BiPO4(10-10) (P3_121)/Si3N4(10-10) (P6_3/m) stack by ML-r2SCAN+rVV10 with HSE06 band edges -> valence band offset (film relative to the substrate) -1.26 eV